Machine-learning estimates, not calculations

According to ML-predicted DFT-r2SCAN, interstitial W diffusion in GaAs (space group F-43m) (zinc-blende, +4 charge state) has a migration barrier of 1.81 eV.
At the estimated DFT-HSE06 level, the Sn–Co complex (Sn$_{Hf}$–Co$_{i}$) in monoclinic HfO$_2$ (space group P2$_1$/c) shows a binding energy of the complex (energy released on pairing) for (Sn$_{Hf}$–Co$_{i}$)′′′ from Sn$_{Hf}$′′ + Co$_{i}$′ of 0.2 eV.
According to surrogate DFT-HSE06, the In–N complex (InGa–NP) in 3C-GaP has a binding energy of the complex (energy released on pairing) for (In$_{Ga}$–N$_{P}$)$^{×}$ from In$_{Ga}^{×}$ + N$_{P}^{×}$ of 0.25 eV.
According to surrogate DFT-HSE06, the La–Zn complex (LaW–ZnW) in 2H-WS$_2$ has a binding energy of the complex (energy released on pairing) for neutral pair from neutral constituents of 1.46 eV.
At the ML-estimated DFT-HSE06 level, the Sn–Mn complex (Sn$_{Al}$–Mn$_{i}$) in α-Al$_2$O$_3$ (space group R-3c) shows a binding energy of the complex (energy released on pairing) for (Sn$_{Al}$–Mn$_{i}$)$^{•}$ from Sn$_{Al}^{•}$ + Mn$_{i}^{×}$ of 0.57 eV.
According to estimated DFT-HSE06, the Ba–In complex (BaSn–InSn) in α-SnO has a binding energy of the complex (energy released on pairing) for neutral pair from neutral constituents of 0.11 eV.
At the ML-predicted DFT-HSE06 level, the C–Cl complex (CZn–ClS) in cubic ZnS shows a binding energy of the complex (energy released on pairing) for (C$_{Zn}$–Cl$_{S}$)$^{•}$ from C$_{Zn}^{×}$ + Cl$_{S}^{•}$ of 0.87 eV.
At the ML-estimated DFT-HSE06 level, the Mn–S complex (MnSi–SC) in 4H-SiC (space group P6$_3$mc) (remark: shallow levels aren't counted) shows a (0/+) level relative to the valence band maximum of 2.87 eV.
At the ML-DFT-HSE06 level, Cl on N's site next to Fe on Al's site in wurtzite AlN (space group P63mc) shows a binding energy of the complex (energy released on pairing) for (Cl$_{N}$–Fe$_{Al}$)$^{•}$ from Cl$_{N}^{••}$ + Fe$_{Al}$′ of 1.92 eV.
According to ML-DFT-HSE06, Te on O's site next to interstitial Mn in β-Ga2O3 (space group C2/m) (remark: shallow levels aren't counted) has a (0/+) level relative to the valence band maximum of 3.61 eV.
At the ML-DFT-HSE06 level, the P–Fe complex (P$_{Ge}$–Fe$_{i}$) in diamond-cubic Ge (remark: shallow levels aren't counted) shows a (+/2+) level relative to the valence band maximum of 0.14 eV.
At the estimated DFT-HSE06 level, the Ti–Cu complex (Ti$_{Hf}$–Cu$_{i}$) in ordered Hf$_{0.5}$Zr$_{0.5}$O$_2$ (space group Pc) (an ordered alloy) shows a binding energy of the complex (energy released on pairing) for Fermi level at the host's own trapped hole's level of 0.3 eV.
According to surrogate DFT-HSE06, the Hf–Mg complex (HfGa–MgGa) in CuAu-I ordered In$_{0.5}$Ga$_{0.5}$As (an ordered alloy) has a binding energy of the complex (energy released on pairing) for neutral pair from neutral constituents of 0.91 eV.
At the surrogate DFT-HSE06 level, a Cu dopant on a B site complexed with a Be dopant on a B site in cubic BN (space group F-43m, No. 216) shows a binding energy of the complex (energy released on pairing) for (Be$_{B}$–Cu$_{B}$)′′′ from Be$_{B}$′ + Cu$_{B}$′′ of -1.63 eV.
According to ML-estimated DFT-HSE06, the B–Be complex (BIn–BeIn) in cubic InP (space group F-43m) has a binding energy of the complex (energy released on pairing) for Fermi energy at mid-gap of -0.16 eV.
At the estimated DFT-HSE06 level, Ca on In's site next to Ge on Zn's site in InGaZnO4 (space group P2/m) (an ordered alloy) shows a binding energy of the complex (energy released on pairing) for (Ca$_{In}$–Ge$_{Zn}$)$^{•}$ from Ca$_{In}$′ + Ge$_{Zn}^{••}$ of 0.67 eV.
At the ML-predicted DFT-r2SCAN level, As migration by the interstitial mechanism in ZrSiO4 (space group I41/amd) (zircon-type, charge +5) shows a migration barrier of 1.62 eV.
According to ML-predicted DFT-HSE06, the Ca–S complex (CaF–SF) in CaF$_2$ (space group Fm-3m) (remark: shallow levels aren't counted) has a (6+/7+) level relative to the valence band maximum of 1.47 eV.
At the ML-DFT-HSE06 level, the Al–F complex (Al$_{Ge}$–F$_{i}$) in zinc-blende Si$_{0.5}$Ge$_{0.5}$ (an ordered alloy) shows a binding energy of the complex (energy released on pairing) for neutral pair from neutral constituents of 1.8 eV.
According to ML-DFT-r2SCAN, interstitial K diffusion in ZrO$_2$ (space group P4$_2$/nmc) (tetragonal, +1 charge state) has a migration barrier of 1.62 eV.
At the ML-DFT-HSE06 level, interstitial Fe diffusion in Cu$_2$O (space group Pn-3m) (cuprite, +3 charge state) shows a migration barrier of 0.57 eV.
At the ML-DFT-HSE06 level, the Ca–Ga complex (CaGa–GaSb) in zinc-blende GaSb shows a binding energy of the complex (energy released on pairing) for neutral pair from neutral constituents of 0.52 eV.
At the ML-predicted DFT-HSE06 level, Sn migration by the vacancy mechanism in Si (space group Fd-3m) (diamond-cubic, on Si's site, paired with a vacancy of Si, charge -2) shows a migration barrier of 1.61 eV.
According to estimated DFT-HSE06, the P–vacancy complex (PO–VZn) in wurtzite ZnO (remark: shallow levels aren't counted) has a (+/2+) level's depth below the conduction band minimum of 1.37 eV.